Rough figures, taken from calculations and perturbed at random.

Density functional theory with approximate HSE06 puts the binding energy (positive if they attract) (Fermi level at the valence band's top) for the (O_C–B_C) defect complex in diamond (carbon) at about 3.77 eV.
Approximate r2SCAN (Ansatz, on a learned potential's structure, mesh ang: 32) segregation energy per defect for a Σ17(530) grain boundary in Cu with S for its roomy atom: -0.56 eV.
For reference, the approximate HSE06 binding energy (positive if they attract) (between neutral defects) for the (Sc_Si–As_Si) defect complex in 4H-silicon carbide is about 3.39 eV.
Question: For B on C's site next to a vacancy of C in C (Fd-3m), what is the binding energy (positive if they attract) (B_C(-1) + v_C(+1) → B_C–v_C(0)) in approximate r²SCAN? Answer: about 2.34 eV.
Method: approximate r²SCAN; property: migration barrier (in all three dimensions); structure: the yttrium–vacancy pair moving on the tin sublattice in rutile stannic oxide (net charge -5) (remark: r2SCAN's barrier changed by -0.40 eV from the smaller supercell to the larger, so it may not be converged in the cell's size; The guest and the vacancy have formal charges of one sign, so they may repel, and be kept together only by the definition); value: about 2.6 eV.
For the (Zr_La–F_O) defect complex in A-lanthana, the approximate HSE06 transition level above valence band (+1/0) is about 5.17 eV.
